monoclinic Br4 Na1 Rb2 Tl1 (P2/m) by ML-r2SCAN+rVV10 shifted to the HSE06 gap → direct absorption onset at α = 1 μm⁻¹ 4.58 eV
monoclinic Ce1 Cl2 Fr2 I4 (C2/m) by ML-r2SCAN+rVV10 shifted to the HSE06 gap → direct absorption onset at α = 1 μm⁻¹ 2.15 eV
monoclinic As2 O2 Se1 (P2$_{1}$/c) by ML-r2SCAN+rVV10 shifted to the HSE06 gap → direct absorption onset at α = 1 μm⁻¹ 2.86 eV
triclinic Cr2 Ge1 O8 Pa1 (P$\bar{1}$) by ML-r2SCAN+U shifted to the HSE06 gap → direct absorption onset at α = 1 μm⁻¹ 1.35 eV
monoclinic Al1 Ga2 In1 Se6 (C2/c) by ML-r2SCAN shifted to the HSE06 gap → direct absorption onset at α = 1 μm⁻¹ 1.51 eV
Ta29AsN50 (Cm) by ML-r2SCAN shifted to the HSE06 gap → direct absorption onset at α = 1 μm⁻¹ 2.40 eV
triclinic Ca2 F12 Mo1 Si1 (P$\bar{1}$) by ML-r2SCAN shifted to the HSE06 gap → direct absorption onset at α = 1 μm⁻¹ 4.97 eV
rhombohedral Cu2 O11 Rh2 Tl1 Y3 (R$\bar{3}$) by ML-r2SCAN shifted to the HSE06 gap → direct absorption onset at α = 1 μm⁻¹ 2.26 eV
tetragonal Cd1 Fr1 Li1 Po2 (I$\bar{4}$m2) by ML-r2SCAN+rVV10 shifted to the HSE06 gap → direct absorption onset at α = 1 μm⁻¹ 1.38 eV
triclinic Ge1 Pt1 S3 Sc2 Se1 (P$\bar{1}$) by ML-r2SCAN shifted to the HSE06 gap → direct absorption onset at α = 1 μm⁻¹ 1.47 eV
triclinic Cu1 Na1 Se4 Tb1 Y1 (P1) by ML-r2SCAN shifted to the HSE06 gap → direct absorption onset at α = 1 μm⁻¹ 2.54 eV
monoclinic Ba1 Ge6 Mg2 O12 (P2$_{1}$/c) by ML-r2SCAN shifted to the HSE06 gap → direct absorption onset at α = 1 μm⁻¹ 4.36 eV
triclinic Na4 O24 Ru4 Se1 Si3 (P1) by ML-r2SCAN shifted to the HSE06 gap → direct absorption onset at α = 1 μm⁻¹ 2.07 eV
monoclinic Br2 H6 N8 O4 (P2$_{1}$/c) by ML-r2SCAN+rVV10 shifted to the HSE06 gap → direct absorption onset at α = 1 μm⁻¹ 4.96 eV
Zn2Pd(P2O7)2 (P21/c) by ML-r2SCAN+U shifted to the HSE06 gap → direct absorption onset at α = 1 μm⁻¹ 3.35 eV
triclinic C$_{13}$H$_{17}$ClSb$_{4}$O (P$\bar{1}$) by ML-r2SCAN+rVV10 shifted to the HSE06 gap → direct absorption onset at α = 1 μm⁻¹ 3.05 eV